Rough figures, taken from calculations and perturbed at random

compound & symmetry & system & theory & remark & result \\
\hline
ZB GaAs & - & nearest-neighbor In$_\text{Ga}$–V$_\text{Ga}$ pair & approximate HSE & In_Ga–v_Ga can rearrange into a lower defect; v_Ga can rearrange into a lower defect & binding energy of the complex (energy released on pairing) for Fermi level at the valence band maximum 0.49 eV \\
orthorhombic HfO$_2$ & Pca2$_1$ & nearest-neighbor N$_\text{O}$–Ta$_\text{Hf}$ pair & approximate HSE & some electrons of N_O–Ta_Hf(-6) may be the host's own; N_O–Ta_Hf(-6) may not be converged; some electrons of Ta_Hf(-5) may be the host's own; Ta_Hf(-5) may not be converged & binding energy of the complex (energy released on pairing) for N$_\text{O}^{-}$ + Ta$_\text{Hf}^{5-}$ ⇌ (N$_\text{O}$-Ta$_\text{Hf}$)$^{6-}$ -0.76 eV \\
rutile SnO2 & P42/mnm & Sb on Sn's site next to a vacancy of O & approximate HSE & - & binding energy of the complex (energy released on pairing) for neutral defects 0.38 eV \\
corundum (Al$_2$O$_3$) & - & Mg$_\text{Al}$ defect & approximate HSE & - & charge-state transition level (+/0) referenced to the VBM 0.49 eV \\
diamond-cubic Ge & Fd-3m & B on Ge's site next to interstitial H & approximate HSE & - & binding energy of the complex (energy released on pairing) for neutral defects 1.65 eV \\
2H-WSe$_2$ & - & nearest-neighbor P$_\text{Se}$–V$_\text{W}$ pair & approximate HSE & P_Se–v_W(0) can rearrange into a lower defect; P_Se–v_W can rearrange into a lower defect & binding energy of the complex (energy released on pairing) for P$_\text{Se}^{0}$ + V$_\text{W}^{0}$ ⇌ (P$_\text{Se}$-V$_\text{W}$)$^{0}$ 0.8 eV \\
Si-I & - & nearest-neighbor P$_\text{Si}$–Si$_\text{i}$ pair & approximate HSE & P_Si–Si_i(+1) has rearranged away from the named sites & binding energy of the complex (energy released on pairing) for P$_\text{Si}^{+}$ + Si$_\text{i}^{0}$ ⇌ (P$_\text{Si}$-Si$_\text{i}$)$^{+}$ 1.09 eV \\
HfZrO4 & Pc & F on O's site next to La on Hf's site, an ordered alloy & approximate HSE & - & binding energy of the complex (energy released on pairing) for Fermi level at the conduction band minimum 0.26 eV \\